Estimates, from a fitted model

Columns: ML-estimated band gap [eV]; ML-estimated Debye temperature [kelvin]; ML-estimated Young's modulus [gigapascals]; ML-estimated ΔH_f [eV/atom]; ML-estimated thermal expansion coefficient α [ppm/°C]
SrAgAs0.7Sb0.3 = 0.57, 230, 80, -0.82, 16.8
Cd0.4S2SbPt0.6Br = 1.67, 190, 43.6, -0.52, 17.3
Cs3ScH6 = 3.82, 190, 24.1, -0.40, 22.7
BaLi2SiS4 = 4.22, 310, 57, -1.64, 15.7
Rb2CdSnS4 = 2.86, 180, 28.7, -1.03, 23.8
CaLa2Pt0.25Pd0.75O6 = 1.75, 380, 154, -2.79, 10.6
tetragonal NaY3P2S10 [I41/a, No. 88] = 2.93, 310, 63, -1.47, 13.0
Cr2.94Al0.06O4 = 2.94, 660, 256, -2.36, 7.0
Sr(LaO2)2 = 5.01, 360, 123, -3.52, 12.6
La2.92Nd0.08CuGeSe7 = 1.94, 230, 74, -1.59, 11.4
Ba4Se3O = 3.11, 190, 56, -2.44, 14.8
K6Zr2V7Ag3O26 = 2.31, 320, 60, -2.39, 14.0
monoclinic Os2C3I4O3 [C2/c, No. 15] = 2.11, 140, 24.1, -0.45, 20.3
La0.68Y0.32VSe2O8 = 2.81, 340, 80, -2.02, 12.8
AgAuSe0.1S1.9 = 1.04, 150, 32.1, -0.08, 15.8
Ag4Fe7K3Se14 = 0.77, 170, 28.1, -0.53, 18.6
CoFe1.7Ga0.3O4 = 1.77, 530, 174, -1.68, 9.1
AgBe2InTe4 [I-42m] = 1.63, 220, 60, -0.34, 8.2
Cs2Si3Pb3O9F2 = 4.24, 250, 60, -2.47, 14.9
Sn0.04Pb0.96Se = 0.16, 170, 67, -0.50, 19.6
In3BS6 = 2.37, 240, 49.4, -0.67, 11.7
AlP0.6As0.4O4 = 7.10, 440, 64, -2.73, 11.8
CsI0.92Br0.08 = 5.94, 130, 17.4, -1.83, 49.1
Ag1.2Na0.8PdO2 = 1.02, 230, 58, -0.73, 16.2
Cs3Sb1.6Bi0.4Cl9 = 2.84, 150, 18.8, -1.59, 34.2
Na2Sb3Te3I5 = 1.28, 140, 23.7, -0.54, 28.3
CeV2LaO8 = 2.12, 380, 111, -3.18, 5.3
Yb0.15Eu0.85In2As2 = 0.17, 220, 75, -0.74, 11.7
CdHg4C6S6I4N6 = 2.97, 130, 18.4, 0.08, 20.1
SnI = 1.23, 130, 24.2, -0.37, 28.8
Li3Ti9S20 = 0.66, 360, 70, -1.46, 18.4
B5Ge2Na3Se14Zn = 2.48, 200, 32.0, -0.51, 15.4